Approximate values from a learned model for possibly hypothetical materials (not first-principles results)

When amorphous Al65Si20La15 oxynitride with 12% N is calculated with ML-HSE06 (remark: a learned potential made the glass), the predicted band gap Eg including band-tail states is 4.59 eV.

We ran ML-r2SCAN on glassy Si₀.₈₄Ti₀.₁₆OxNy (N/(N+O) = 0.07) (remark: a learned potential made the glass) and found that its predicted band gap Eg including band-tail states is 2.72 eV.

We ran ML-r2SCAN on glassy SrO-doped SiO₂ (1 mol% SrO) (remark: a learned potential made the glass) and found that its predicted band gap Eg including band-tail states is 5.11 eV.

We ran ML-HSE06 on glassy La₂O₃-doped SiO₂ (20.5 mol% La₂O₃) (remark: a learned potential made the glass) and found that its predicted band gap Eg including band-tail states is 5.82 eV.